Surrogate-model predictions

formula & symmetry & system & method & result \\
\hline
diamond & - & Ga_C substitutional defect in the first coordination shell of Mn at an interstitial site & ML-predicted HSE06 & binding energy of the pair in charge state 0 1.96 eV \\
diamond-cubic Ge & Fd-3m & complex of tellurium in place of one germanium atom and an extra, interstitial sodium atom & ML-estimated HSE06 & binding energy of the +3 complex -0.54 eV \\